Estimates for ideal, clean interfaces

Task: estimate the estimated r²SCAN+rVV10 result for trigonal GeO2(10-11) with an Al(110) overlayer (remark: this method failed a lab check: work of separation).
Answer: work of separation per unit area 1.8 J/m2

Task: estimate the estimated r²SCAN+rVV10 result for TbMg(100) with a ScPt3(100) overlayer.
Answer: work of separation per unit area 4.6 J/m2

Q: What does estimated r²SCAN+rVV10 give for ScRh3(100) with a NiSb2(010) overlayer?
A: The work of separation per unit area is 3.1 J/m2.

Task: estimate the estimated r²SCAN+rVV10 result for SnSe2(0001) with an YbSi2(11-21) overlayer (remark: this method failed a lab check: work of separation).
Answer: work of separation per unit area 1.1 J/m2